Predictions of a model fitted to DFT for real and hypothetical materials:

Within ML-r2SCAN+rVV10, a-Ta0.67Nb0.25Si0.08O2.46 (remark: a learned potential made the glass) is found to have a mass density ρ_m of 6.2 g/cm3.